{"compound": "GeNbTi₂ (112̄0)", "space_group": "P3̄, no. 147", "method": "ML-r2SCAN", "work function [eV]": 3.84}